compound & theory & remark & metal gate effective work function [eV] \\
\hline
Ir$_{3}$Mo/a-HfO$_{2}$, with 4.5 O/nm² at the interface & ML-DFT-r2SCAN & a learned potential made the glass; this method failed a lab check & 5.1 \\
MoRe/a-Al$_{2}$O$_{3}$ & ML-DFT-r2SCAN & a learned potential made the glass; this method failed a lab check & 4.0 \\
largely disordered LaNb/a-HfO$_{2}$ & ML-DFT-r2SCAN & a learned potential made the glass; this method failed a lab check & 3.3 \\
Al$_{3}$Tc/a-Al$_{2}$O$_{3}$ & ML-DFT-r2SCAN & a learned potential made the glass; this method failed a lab check & 3.7 \\
Hf$_{3}$Pb/a-SiO$_{2}$ & ML-DFT-r2SCAN & a learned potential made the glass; this method failed a lab check & 4.0 \\
Mo$_{3}$La/a-HfO$_{2}$, with 2 O/nm² at the interface & ML-DFT-r2SCAN & a learned potential made the glass; this method failed a lab check & 3.4 \\
crystalline Al$_{3}$TiN$_{4}$/a-HfSiO$_{4}$, with 7 O/nm² at the interface & ML-DFT-r2SCAN & a learned potential made the glass; this method failed a lab check & 5.6 \\
Ru$_{3}$Al/a-ZrO$_{2}$ & ML-DFT-r2SCAN & a learned potential made the glass; this method failed a lab check & 4.3 \\
crystalline TaZr/a-HfO$_{2}$ & ML-DFT-r2SCAN & a learned potential made the glass; this method failed a lab check & 3.6 \\
crystalline Hf$_{3}$AlN$_{4}$/a-Al$_{2}$O$_{3}$ & ML-DFT-r2SCAN & a learned potential made the glass; this method failed a lab check & 4.5 \\
Ga3V on amorphous ZrO2 & ML-DFT-r2SCAN & a learned potential made the glass; this method failed a lab check & 4.0 \\
Al$_{3}$Cd/a-HfSiO$_{4}$, with 4.5 O/nm² at the interface & ML-DFT-r2SCAN & a learned potential made the glass; this method failed a lab check & 3.9 \\
IrSn on amorphous ZrO2 with 7 O/nm² between them & ML-DFT-r2SCAN & a learned potential made the glass; this method failed a lab check & 5.0 \\
W$_{3}$Al/a-HfO$_{2}$ & ML-DFT-r2SCAN & a learned potential made the glass; this method failed a lab check & 3.7 \\
largely disordered AlHf/a-HfO$_{2}$ & ML-DFT-r2SCAN & a learned potential made the glass; this method failed a lab check & 3.6 \\
Mo$_{3}$Nb/a-Al$_{2}$O$_{3}$ & ML-DFT-r2SCAN & a learned potential made the glass; this method failed a lab check & 3.9 \\
BaPb/a-ZrO$_{2}$, with 2 O/nm² at the interface & ML-DFT-r2SCAN & a learned potential made the glass; this method failed a lab check & 3.6 \\
Ni3Be on amorphous ZrO2 with 2 O/nm² between them & ML-DFT-r2SCAN & a learned potential made the glass; this method failed a lab check & 4.5 \\
largely disordered AgZr/a-HfO$_{2}$ & ML-DFT-r2SCAN & a learned potential made the glass; this method failed a lab check & 3.6 \\
Mn/a-ZrO$_{2}$, with 2 O/nm² at the interface & ML-DFT-r2SCAN & a learned potential made the glass; this method failed a lab check & 4.2 \\
NbPb on amorphous Al2O3 & ML-DFT-r2SCAN & a learned potential made the glass; this method failed a lab check & 4.3 \\
Zn$_{3}$Ni/a-ZrO$_{2}$, with 4.5 O/nm² at the interface & ML-DFT-r2SCAN & a learned potential made the glass; this method failed a lab check & 4.5 \\
FeSi3 on amorphous HfO2 & ML-DFT-r2SCAN & a learned potential made the glass; this method failed a lab check & 3.9 \\
crystalline Re3Cr on amorphous Al2O3 & ML-DFT-r2SCAN & a learned potential made the glass; this method failed a lab check & 4.6 \\
crystalline Ti$_{3}$ZrN$_{4}$/a-ZrO$_{2}$, with 2 O/nm² at the interface & ML-DFT-r2SCAN & a learned potential made the glass; this method failed a lab check & 3.9 \\
AlHf on amorphous HfO2 with 2 O/nm² between them & ML-DFT-r2SCAN & a learned potential made the glass; this method failed a lab check & 3.6 \\
crystalline Ta$_{3}$Ni/a-HfO$_{2}$, with 4.5 O/nm² at the interface & ML-DFT-r2SCAN & a learned potential made the glass; this method failed a lab check & 4.0 \\
SnV/a-HfO$_{2}$ & ML-DFT-r2SCAN & a learned potential made the glass; this method failed a lab check & 4.2 \\
SbZr/a-HfO$_{2}$, with 2 O/nm² at the interface & ML-DFT-r2SCAN & a learned potential made the glass; this method failed a lab check & 3.8 \\
crystalline Re/a-HfO$_{2}$, with 7 O/nm² at the interface & ML-DFT-r2SCAN & a learned potential made the glass; this method failed a lab check & 4.9 \\
crystalline LuZrC2 on amorphous ZrO2 & ML-DFT-r2SCAN & a learned potential made the glass; this method failed a lab check & 3.6 \\
largely disordered Zr3Cu on amorphous ZrO2 with 4.5 O/nm² between them & ML-DFT-r2SCAN & a learned potential made the glass; this method failed a lab check & 3.6 \\